Calculated results with some random noise added

formula & system & method & remark & binding energy (positive if they attract) (Ba_Hf(0) + La_Hf(0) → Ba_Hf–La_Hf(0)) [eV] \\
\hline
baddeleyite-type HfO$_{2}$ & La–Ba complex (La$_\text{Hf}$–Ba$_\text{Hf}$) & approximate DFT-HSE06 & the host may rearrange around Ba_Hf–La_Hf(0); the host may rearrange around Ba_Hf(0) & 0.67 \\